Compound  Symmetry  Theory  Electron effective mass [electron masses]
monoclinic AuFeLa2KO8  P21/m  ML-r²SCAN+U  5.3
triclinic MoCoLa2O8  P-1  ML-r²SCAN+U  9.4
InF3  Fd-3m  ML-DFT-r2SCAN  0.53
cubic GaTlFr2F6  Fm-3  ML-DFT-r2SCAN  0.89
triclinic LaNaGeClF5  P-1  ML-DFT-r2SCAN  5.3
triclinic Nb2P4O15  P-1  ML-DFT-r2SCAN  5.9
monoclinic CdSrB2O5  P21/c  ML-DFT-r2SCAN  0.53
monoclinic PaAcSr2N4  P2/m  ML-DFT-r2SCAN  0.54
C15H16Cl4Te2Sn  C2/c  ML-r²SCAN+rVV10  2.35
monoclinic NpBa2Cs3Se3S3  P21  ML-DFT-r2SCAN  6.5
triclinic K2Fe2Si2O9  P-1  ML-r²SCAN, without spin-orbit coupling, over all directions  9.6
monoclinic Mn3Rb8I11Cl3  Pc  ML-r²SCAN+U+rVV10  1.13
triclinic PbWO6Se  P-1  ML-DFT-r2SCAN  2.43
orthorhombic CdK2Si  Cmcm  ML-DFT-r2SCAN  0.56
rhombohedral Ag3AsSe3  R3c  ML-DFT-r2SCAN  0.47
rhombohedral InVTlNaO5  R-3m  ML-DFT-r2SCAN  2.40
cubic ordered In0.75Ga1.25Se3  Ia-3d  ML-DFT-r2SCAN  0.135
tetragonal GaBO2F2  P4212  ML-DFT-r2SCAN  0.57
triclinic Na2CuS2O8  P-1  ML-r²SCAN+rVV10  26.0
monoclinic HfBa10K7Si7H7O33  P21  ML-DFT-r2SCAN  0.58
Zn2Ge5N8  Pmn21  ML-DFT-r2SCAN  0.231
tetragonal TcCs2Br5F  I4mm  ML-r²SCAN+rVV10  11.0
rhombohedral BaSi4Ni13P8O44  R32  ML-r²SCAN+U  19.6
orthorhombic PtZnO2  Ama2  ML-r²SCAN, without spin-orbit coupling, over all directions  0.56
rhombohedral Rb2BaC2O6  R-3m  ML-r²SCAN+rVV10  0.68
orthorhombic Si2GeB6O15  Pnma  ML-r²SCAN+rVV10  0.82
tetragonal Li2CsRbS2  P4mm  ML-r²SCAN+rVV10  0.39
monoclinic Cr5Ti5Li14O24  P21/c  ML-r²SCAN+U  7.2
LiTl2TiCl6  C2/c  ML-r²SCAN+U+rVV10  6.7
rhombohedral MgCaKCsBr6  R3m  ML-r²SCAN+rVV10  0.36
trigonal Sc2Cs3I6Cl3  P-3m1  ML-r²SCAN+rVV10  3.0
rhombohedral Bi5Zn2La3Se14  R-3m  ML-r²SCAN+rVV10  0.28